## YSc2V2Cr4B18 [P6/mmm, no. 191]
ML-DFT (r2SCAN) results
shear modulus: 222 GPa

## Cu (100)/1L InSe
ML-r2SCAN+rVV10 results
unrelaxed work of separation: 0.85 J/m²

## Sc5Sb2 [C2/c, no. 15]
ML-r2SCAN+rVV10 results
shear modulus: 34.3 GPa

## Si16S31 [P1, no. 1]
ML-DFT (r2SCAN) results
bulk modulus: 16.7 GPa

## amorphous Hf85Al15 oxynitride with 46% N
ML-r2SCAN+rVV10 results
remark: a learned potential made the glass
formation energy: -2.71 eV/atom

## Cu (100)/1L TiS3
ML-r2SCAN+rVV10 with HSE06 band edges results
remark: this method failed a lab check
electron barrier: 0.20 eV

## cubic NaBr (100) on a rhombohedral BiAlO3 (11-20) substrate
ML-r2SCAN+rVV10 results
remark: this method failed a lab check
work of separation: 0.59 J/m²

## TaPt3 on In2AsP(110)
ML-DFT (r2SCAN) results
interface energy: 0.85 J/m²